{"compound": "CuY2", "space_group": "Pnma, No. 62", "method": "ML-r2SCAN+rVV10", "Drude plasma energy ħΩ_p [eV]": 2.21}
{"compound": "amorphous SiO2/HfO2 with a mixed-oxide dipole layer (75% Zr, 25% La)", "method": "ML-r2SCAN", "remark": "a learned potential made the glass; this method failed a lab check; the HfO2 is largely crystalline", "threshold voltage shift [V]": -0.257}
{"compound": "NbBi2AgTe2Se10 (01-1)", "space_group": "P-1, No. 2", "method": "ML-r2SCAN", "surface formation energy [J/m²]": 0.14}
{"compound": "InPt6Hf (100)", "space_group": "Fm-3m, No. 225", "method": "ML-r2SCAN+rVV10", "E_vac − EF [eV]": 4.86}
{"compound": "AcBi2O4Br", "space_group": "P4/mmm", "system": "(102) surface, from the bulk band edges", "method": "ML-r2SCAN", "valence band maximum below the vacuum level [eV]": 5.62}
{"compound": "Cu7Al7Be14Ge3Se32 (102)", "space_group": "I-42m, No. 121", "system": "from the bulk band edges", "method": "ML-HSE06", "valence band maximum below the vacuum level [eV]": 5.35}
{"compound": "hafnium oxide–Ta3Re interface", "method": "ML-r2SCAN", "remark": "a learned potential made the glass; this method failed a lab check", "effective work function [eV]": 3.76}
{"compound": "single-layer molybdenum diselenide supported on nickel monoaluminide (110)", "method": "ML-r2SCAN+rVV10 with HSE06 band edges", "remark": "this method failed a lab check", "Schottky barrier Φn [eV]": 0.68}
{"compound": "Sr2SO", "space_group": "P-4m2, No. 115", "method": "ML-r2SCAN+rVV10", "formation energy [eV/atom]": -2.57}
{"compound": "In0.4375Al0.0625Ga0.5As–In0.25Ga0.75As0.8125P0.1875 heterointerface on GaAs(110)", "method": "ML-HSE06 with spin–orbit coupling", "remark": "this method failed a lab check", "CBM of the second layer relative to the first layer [eV]": 0.10}
{"compound": "ZnNa2SiO4", "space_group": "Pca2_1, No. 29", "method": "ML-r2SCAN", "formation energy [eV/atom]": -2.34}
{"compound": "Y4Al5ZnPd2", "space_group": "P-3m1", "system": "neutral Y vacancy, Y-rich", "method": "ML-r2SCAN", "defect formation enthalpy ΔHf [eV]": 2.66}
{"compound": "single-layer h-BN supported on zirconium silicon telluride", "method": "ML-r2SCAN+rVV10 with HSE06 band edges", "remark": "this method failed a lab check", "Schottky barrier Φn [eV]": 3.74}
{"compound": "β-AlIn0.25Ga0.75O3–β-(Al0.75In0.25)2O3 heterointerface on β-Ga2O3(001)", "method": "an ML model of a dielectric-dependent hybrid with spin–orbit coupling", "remark": "this method failed a lab check", "CBM of the second layer relative to the first layer [eV]": 0.27}
{"compound": "Ac2MnMoO6", "space_group": "P21/c", "method": "ML-r2SCAN+U", "remark": "without LO-TO splitting", "highest optical phonon frequency at Γ [cm^-1]": 659}
{"compound": "La3GeN3Se2", "space_group": "P-1", "method": "ML-r2SCAN", "mh [m_0]": 1.22}
{"compound": "Pd3PbO8", "space_group": "Pm, No. 6", "method": "ML-r2SCAN", "remark": "without LO-TO splitting", "highest optical phonon frequency at Γ [cm^-1]": 648}
{"compound": "SnAg5Pd6", "space_group": "P2/m, No. 10", "system": "palladium diffusing interstitially, path: the easiest", "method": "ML-r2SCAN on a learned potential's paths", "E_mig [eV]": 0.41}
{"compound": "amorphous zirconium hafnium tin oxide (Hf/(Zr+Hf+Sn) = 0.29, Sn/(Zr+Hf+Sn) = 0.16)", "method": "ML-r2SCAN+rVV10", "remark": "a learned potential made the glass", "E-modulus [GPa]": 139}
{"compound": "Ni2Fe9VMn2O20", "space_group": "P2, No. 3", "method": "ML-HSE06", "high-frequency dielectric constant": 5.52}
{"compound": "Ca2CrReO6", "space_group": "Fm-3m", "method": "ML-r2SCAN", "G [GPa]": 93}
{"compound": "Pt3Bi2NiSc2", "space_group": "R3m, No. 160", "method": "ML-r2SCAN", "electron-phonon resistivity at 300 K [micro-ohm cm]": 36.6}
{"compound": "single-layer lead iodide supported on tantalum nitride (110)", "method": "ML-r2SCAN+rVV10", "unrelaxed work of separation W_sep [J/m²]": 2.37}
{"compound": "In2CuKO4 (01-12)", "space_group": "P-3m1, No. 164", "system": "from the bulk band edges", "method": "ML-HSE06", "valence band maximum below the vacuum level [eV]": 4.83}
{"compound": "YIr2/cadmium selenide (0001) Schottky contact", "method": "ML-r2SCAN", "interface energy [J/m²]": -0.14}
{"compound": "Sn2SeTe", "space_group": "P2_1/m, No. 11", "system": "temperature: 300", "method": "ML-r2SCAN+rVV10", "lattice contribution to the thermal conductivity at 300 K (directional average, single isotope per element, r2SCAN + BTE) [W/(m·K)]": 1.23}
{"compound": "Hf3Se2S4", "space_group": "C2/m, No. 12", "method": "ML-DD-RSH-CAM with spin-orbit coupling", "predicted VBM–CBM gap [eV]": 1.68}
{"compound": "Co2Nb3Ta3 (110)", "space_group": "I-4, No. 82", "method": "ML-rev-vdW-DF2", "E_vac − EF [eV]": 4.12}
{"compound": "BaSrPBr", "space_group": "P2", "method": "ML-r2SCAN and r2SCAN+rVV10", "static dielectric constant κ": 12.5}
{"compound": "potassium tantalate–calcium titanate heterointerface on SrTiO3(001)", "method": "an ML model of a dielectric-dependent hybrid with spin–orbit coupling", "remark": "this method failed a lab check", "CBM of the second layer relative to the first layer [eV]": 0.25}
{"compound": "NiGdO2 (10-1)", "space_group": "P2_1/m, No. 11", "system": "from the bulk band edges", "method": "ML-r2SCAN", "valence band maximum below the vacuum level [eV]": 3.78}
{"compound": "Ag4Zr5H6", "space_group": "P1, No. 1", "method": "ML-r2SCAN", "Drude plasma energy ħΩ_p [eV]": 2.28}